crystal & symmetry & method & effective hole mass for density of states calculations [m_e] \\
\hline
KRhO(P2O7) & P21/c & ML-r2SCAN+U & 9 \\
Ba2Mn4Zn9WO18 & Cmmm & ML-r2SCAN+U & 6 \\
trigonal Cs4Nd2B8O17 & P312 & ML-r2SCAN+rVV10 & 6 \\
tetragonal TaCu3Bi6SeS13 & P43212 & ML-r2SCAN+rVV10 & 3.6 \\
triclinic C12H8Br2N4Ni & P-1 & ML-r2SCAN+rVV10 & 6 \\
tetragonal Cu2Zn2O3 & I41/amd & ML-r2SCAN & 7 \\
monoclinic Tc(SH)2Cl & P21/m & ML-r2SCAN & 4 \\
orthorhombic YbSn2SbO8 & Cmmm & ML-r2SCAN & 5 \\
GeMn2O6 & C2/c & ML-r2SCAN & 6 \\
monoclinic GaBi3Se6 & P21/m & ML-r2SCAN+rVV10 & 1.7 \\
rhombohedral NaSb3Te2O4 & R-3 & ML-r2SCAN & 2.0 \\
monoclinic Na2UCe2S6 & C2/m & ML-r2SCAN+rVV10 & 18 \\
monoclinic Pb2CdO2BrCl & Cm & ML-r2SCAN+rVV10 & 2.4 \\
orthorhombic RbV2NbO8 & Pnma & ML-r2SCAN & 11 \\
triclinic Ga6O11F & P1 & ML-r2SCAN+U & 10 \\
monoclinic Y6Ag2Sn2Te7S7 & P21 & ML-r2SCAN & 1.0 \\
tetragonal TlCuO & P4/ncc & ML-r2SCAN+U & 3.7 \\
orthorhombic Ca3SbP & Cmce & ML-r2SCAN+rVV10 & 0.8 \\
monoclinic Ba2Zn(AsO4)2 & C2/m & ML-r2SCAN & 7 \\
rhombohedral MgCr10O16 & R3m & ML-r2SCAN & 11 \\
orthorhombic Cs3Ta2CrWF20 & Cmc21 & ML-r2SCAN+U & 18 \\
tetragonal In2GeAt4I4 & P-421m & ML-r2SCAN+rVV10 & 2.3 \\
Mg2As2O7 & C2 & ML-r2SCAN & 6 \\
KHf3O5N4H & P-1 & ML-r2SCAN & 6 \\